Rough figures, taken from calculations and perturbed at random

approximate HSE06 gives the nearest-neighbour configuration of Sc at a site normally held by Hf and the Y-on-Hf substitution in monoclinic HfO2 a binding energy evaluated at mid-gap of 0.04 eV.

approximate HSE06 gives an extra N atom between lattice sites paired with Al on the Ga sublattice at nearest-neighbour distance in wurtzite GaN (P63mc) a binding energy of the pair in charge state +1 of 0.07 eV.